## Li12S4O17 in No. 166
ML-r2SCAN+U results
E: 82 GPa

## Tb5Sc6Al4 intermetallic in No. 166
ML-DFT-r2SCAN results
E: 91 GPa

## ZrO2Hf4Si in No. 160
ML-DFT-PBEsol results
E: 221 GPa

## FrBa9Ga3Ni3As6 in C2/c
ML-DFT-r2SCAN results
E: 43 GPa

## scandium molybdenum nitride Sc4Mo12N21 in No. 189
ML-DFT-PBEsol results
E: 414 GPa

## Pd8OsSe15 in R3
ML-r2SCAN+rVV10 results
E: 62 GPa

## Al2RuO5 in P-1
ML-DFT-r2SCAN results
E: 315 GPa

## AgPdAu intermetallic in No. 6
ML-DFT-r2SCAN results
E: 108 GPa